monoclinic Rb₂Na₂HfSnO₆ in Cm was studied in ML-HSE06, where its estimated band gap equals 4.45 eV.

Within ML-r²SCAN+U, monoclinic V₆FeAgO₁₅ in Cm is found to have a hole mass of 10.4 m_e.

SrMg4Ru2 in P42/mnm was studied in ML-r2SCAN, where its bulk modulus equals 61 GPa.

Within ML-r2SCAN, monoclinic Co₂GeO₄(OH)₂ in C2/c is found to have a static permittivity of 8.5.